Estimated by a model fitted to DFT

- HfZrO4 (Pc), In_Zr-Fe_i complex, an ordered alloy: ML-estimated HSE06 binding energy of the complex formed via In_Zr(-1) + Fe_i(0) → In_Zr–Fe_i(-1) 0.2 eV
- rutile TiO2 (P42/mnm), nearest-neighbor pair of a vacancy on the Ti site and Mn substituting for Ti: ML-predicted HSE06 binding energy of the complex formed via Mn_Ti(0) + v_Ti(-4) → Mn_Ti–v_Ti(-4) 0.11 eV
- diamond-cubic Ge (Fd-3m), Sb_Ge-Se_Ge pair: surrogate HSE06 (remark: shallow levels aren't counted) +3/+2 thermodynamic level (from VBM) 0.17 eV
- 4H-SiC, Cu substituting Si and migrating via a Si vacancy in charge state +1: ML-predicted HSE06 energy barrier for diffusion (excluding formation) 4 eV